Ca₂Th₃O₈ (C2/m, #12), at 300 K | ML-DFT (r2SCAN) | isotopically pure lattice thermal conductivity 4.9 W/(m K)
Ba6Be2Ge8SbAs3P12 (P-1), temperature: 300 | ML-DFT (r2SCAN) | mean lattice thermal conductivity with one isotope of each element at 300 K by the Boltzmann equation in r2SCAN 1.06 W/(m K)
CaScPa₃Se₁₀ (P4/m, #83), at 300 K | ML-r2SCAN+rVV10 | isotopically pure lattice thermal conductivity 1.65 W/(m K)
C₅H₉N₃O (P2₁/c, #14), temperature: 300 | ML-DFT (r2SCAN) | mean lattice thermal conductivity with one isotope of each element at 300 K by the Boltzmann equation in r2SCAN 1.79 W/(m K)
MgAl₂SiN₄ (Pmn2₁, #31) | ML-DFT (r2SCAN) | mean lattice thermal conductivity with one isotope of each element at 300 K by the Boltzmann equation in r2SCAN 106 W/(m K)
CuAl3P2Se2 (P-4m2) | ML-r2SCAN+rVV10 | mean lattice thermal conductivity with one isotope of each element at 300 K by the Boltzmann equation in r2SCAN 9.6 W/(m K)
Na4NiGe4O6 (F-43m), at 300 K | ML-DFT (r2SCAN) | isotopically pure lattice thermal conductivity 1.84 W/(m K)
CaSn3Ga2Ta2O12 (P-1), at 300 K | ML-DFT (r2SCAN) | isotopically pure lattice thermal conductivity 1.90 W/(m K)